{"formula": "Ni5SnP", "sg": "P4/mmm", "xc": "ML-DFT-r2SCAN", "smallest intraband plasma frequency [eV]": 3.81}
{"formula": "Mg2Fe2Si2N", "sg": "C2/m", "xc": "ML-DFT-r2SCAN", "smallest intraband plasma frequency [eV]": 1.68}
{"formula": "Sr2AgGe", "sg": "P21/m", "xc": "ML-DFT-r2SCAN", "smallest intraband plasma frequency [eV]": 1.51}
{"formula": "Sr4Cu2Zn3", "sg": "C2/m", "xc": "ML-DFT-r2SCAN", "smallest intraband plasma frequency [eV]": 2.59}
{"formula": "Sc4Al10FeNi2Pd2", "sg": "I4mm", "xc": "ML-DFT-r2SCAN", "smallest intraband plasma frequency [eV]": 1.93}
{"formula": "CdW6Se8", "sg": "R-3", "xc": "ML-DFT-r2SCAN", "smallest intraband plasma frequency [eV]": 1.22}
{"formula": "Hf7InGaRh23", "sg": "I-4", "xc": "ML-DFT-r2SCAN", "smallest intraband plasma frequency [eV]": 2.97}
{"formula": "Mn2Ru3In", "sg": "Cmmm", "xc": "ML-DFT-r2SCAN", "smallest intraband plasma frequency [eV]": 2.68}
{"formula": "Sr3Mg2CuSi3Pd", "sg": "C2/m", "xc": "ML-DFT-r2SCAN", "smallest intraband plasma frequency [eV]": 1.45}
{"formula": "FeAuAl4", "sg": "Cmc2_1", "xc": "ML-DFT-r2SCAN", "smallest intraband plasma frequency [eV]": 1.97}
{"formula": "TiCu5Au6", "sg": "Immm", "xc": "ML-DFT-r2SCAN", "smallest intraband plasma frequency [eV]": 3.55}
{"formula": "ZrSc5Ta3Ni9Ag4", "sg": "P-3m1", "xc": "ML-DFT-r2SCAN", "smallest intraband plasma frequency [eV]": 2.09}
{"formula": "SrZr2N3", "sg": "Immm", "xc": "ML-DFT-r2SCAN", "smallest intraband plasma frequency [eV]": 2.71}
{"formula": "Mg3InPd6W", "sg": "I-4m2", "xc": "ML-DFT-r2SCAN", "smallest intraband plasma frequency [eV]": 2.94}
{"formula": "NaTa5B2", "sg": "Immm", "xc": "ML-DFT-r2SCAN", "smallest intraband plasma frequency [eV]": 2.52}
{"formula": "HfPt7Mg2", "sg": "I4/mmm", "xc": "ML-DFT-r2SCAN", "smallest intraband plasma frequency [eV]": 3.27}